To the reader: each result here is what a machine-learned model estimates the named functional would give, not a calculation or measurement. Some random noise has been added.

We consider corundum-structured Ga2O3(0001) coated with Ni(111), with nitrogen impurities at 3.1e14 cm⁻² at the boundary (remark: not checked against measurements), for which the ML-predicted r²SCAN relaxed separation work is 0.6 J m⁻².
In the ML-predicted HSE description of a vacancy decorated with two In and two Sn on adjacent substitutional sites in diamond cubic Si (Fd-3m), the total binding energy (fully separated minus clustered, neutral charge states throughout) is about 5.0 eV.
We report the ML-predicted HSE E$_{b}$ for neutral defects (energy released on pairing) for the (Nb$_\text{i}$ + Zn$_\text{W}$) complex in 2H-tungsten diselenide as 5.1 eV.
For a system consisting of zirconium at an interstitial site held at the Te2V complex in α-Ge, the ML-predicted HSE trapping energy (energy released when the neutral cluster binds one more neutral interstitial) is 2.2 eV.
For the binding energy (positive if they attract) (between neutral defects) of Se on Si's site next to interstitial N in diamond cubic Si (Fd-3m), ML-predicted HSE yields 1.0 eV.
